Output of a DFT surrogate for materials that may not exist (not first-principles results):

According to ML-r²SCAN, tetragonal V4Cu4Ag4Pt3Au (I-4m2) has a predicted Eg of 0.00 eV.
According to ML-r2SCAN+rVV10, cubic AlSb (F-43m) has an average linear thermal expansivity at room temperature of 4.4 10⁻⁶/K.
According to ML-HSE06+D3, a neutral sulfur vacancy defect (Vac_S) in monoclinic LaInS3 (P21/m) (S-rich growth conditions) has a formation energy of 2.08 eV.
At the ML-DD-RSH-CAM level, an oxygen vacancy defect (Va_O) in rhombohedral Li8TaV7O24 (R3) (remark: further charges may be stable) shows a transition level ε(0/+1) measured from the VBM of 4.90 eV.
According to ML-HSE06 + SOC, the GaSb/In0.1875Al0.625Ga0.1875As0.6875Sb0.3125 heterojunction, pseudomorphic on In0.3125Al0.25Ga0.4375As(110) (remark: this method failed a lab check) has a conduction band offset of the second layer with respect to the first layer of 0.18 eV.
At the ML-HSE06 level, cubic K2LiBiF6 (Fm-3m) shows a predicted Eg of 6.25 eV.
According to ML-r2SCAN+rVV10 with HSE06 band edges, BiOF(001) [P4/nmm] with an AlGaAs2(100) [P-4m2] [zincblende (110)] overlayer has a valence band offset of the film with respect to the substrate of 3.57 eV.
At the ML-r²SCAN level, largely disordered ScZn on amorphous ZrO2 (remark: a learned potential made the glass) shows a work per unit area to separate the interface without relaxation of 4.29 J/m².
According to ML-r²SCAN, triclinic Ca4ZrTi3Ge4O20 (P-1) has an isotopically pure average lattice thermal conductivity at room temperature (r2SCAN, BTE) of 2.78 W/(m·K).
At the ML-r²SCAN level, a neutral strontium vacancy defect (Vac_Sr) in orthorhombic Sr6Ir2Ag (Immm) (Sr-rich growth conditions) shows a formation energy of 1.42 eV.
At the ML-r²SCAN level, monoclinic Cu3PSeS3 (Cm) (remark: without LO-TO splitting) shows an ω_max(Γ) of 459 cm-1.
At the ML-HSE06 + SOC level, the GaAs/ZnTe0.125Se0.875 heterojunction, pseudomorphic on ZnSe(110) (remark: this method failed a lab check) shows a valence band offset of the first layer with respect to the second layer of 0.68 eV.
At the ML-r²SCAN level, tetragonal TaPd3H (I4mm) shows a shear modulus of 67 GPa.
At the ML-DD-RSH-CAM level, an oxygen vacancy defect (Vac_O) in cubic SrPm2O4 (Fd-3m) (remark: further charges may be stable; 4f levels left out) shows a transition level ε(0/+1) measured from the VBM of 5.01 eV.
At the ML-r²SCAN level, triclinic AlCo4AgTe6Se2 (P1) shows a shear modulus of 28.2 GPa.
According to ML-r2SCAN+rVV10, Tl3IClF (P21/m) has a shear modulus of 6.7 GPa.